Estimates, from a fitted model

The ML-estimated elastic constant C12 of RbLuF4 is 67 GPa (room temperature).